At the ML-r2SCAN+U level, MgZn2CdO4 [P2_1/c, no. 14] shows a heat of formation of -1.85 eV per atom.

At the ML-r2SCAN+rVV10 with HSE06 band edges level, monolayer InSe on AuIn2(111) (remark: this method failed a lab check) shows an electron Schottky barrier of 0.20 eV.

At the ML-r2SCAN+rVV10 level, amorphous Si81Sr19 oxynitride with 19% N (remark: a learned potential made the glass) shows a material density of 2.91 g cm⁻³.

According to ML-r2SCAN+U+rVV10, ZnF4 (20-1) [P2_1/c, no. 14] has a γ_surf of 0.41 J m⁻².

At the ML-r2SCAN with HSE06's shift level, amorphous Y0.35Nb0.33La0.24Bi0.08Ox (remark: a learned potential made the glass; this method failed a lab check) shows an estimated Tauc-plot optical bandgap of 4.30 eV.

According to ML-r2SCAN, ZnHfC [Pc, no. 7] has a heat of formation of -0.61 eV per atom.

At the ML-r2SCAN+rVV10 level, Cr(110) bonded to Sr-terminated SrHfO3(101) (orthorhombic perovskite structure) (remark: this method failed a lab check) shows a work of separation of 1.30 J m⁻².

At the ML-r2SCAN, quasi-harmonic to first order level, Sc5Pd10Si16 [F-43m, no. 216] shows a direction-averaged linear expansion coefficient α_L(300 K) computed with the r2SCAN functional of 9.6 ppm/K.

At the ML-HSE06 level, Cu2Pt3Se6S3 [P-1, no. 2] shows an estimated band gap of 0.42 eV.

According to ML-r2SCAN, crystalline Al3W/Al2O3 (remark: a learned potential made the glass) has an unrelaxed interfacial separation energy per unit area of 1.75 J m⁻².

At the ML-r2SCAN level, amorphous tellurium strontium yttrium oxynitride (Te0.46Sr0.34Y0.2O0.914N0.43) (remark: a learned potential made the glass) shows an estimated energy gap including band tails of 2.23 eV.

According to ML-r2SCAN+rVV10, Rb2ZrBr4Cl2 [C2/m, no. 12] has a m_h of 1.51 mₑ.

At the ML-r2SCAN+rVV10 with HSE06 band edges level, CdZnTe2(100) [zincblende (110)] covered by NaF(100) shows a valence-band offset (film minus the substrate) of -4.24 eV.

At the ML model of a dielectric-dependent hybrid + SOC level, the Ba0.5Pb0.5Hf0.25Ge0.75O3/LaAl0.5Y0.5O3 heterojunction on K0.5Na0.5Ta0.25Nb0.75O3(001) (remark: this method failed a lab check) shows a conduction-band offset (second layer minus the first layer) of 3.01 eV.

According to ML-r2SCAN+U, CoMoTeO6 [P21212] has a bulk modulus K of 62 GPa.

At the ML-r2SCAN+rVV10 level, amorphous Si41Zn33S26 oxide (remark: a learned potential made the glass) shows an energy of formation of -2.34 eV per atom.